A fitted model's guesses for materials that may not exist (not simulated directly)

[ML-r²SCAN+rVV10] a-Te39Si26Se18Ge17 (remark: a learned potential made the glass): Young's modulus of elasticity = 21.2 GPa